Estimated by a model fitted to DFT

crystal & space group & case & theory & pairing energy for neutral defects (positive means attraction) [eV] \\
\hline
monoclinic HfO2 & P21/c & Ni on Hf's site next to interstitial H & estimated DFT-HSE06 & 4.75 \\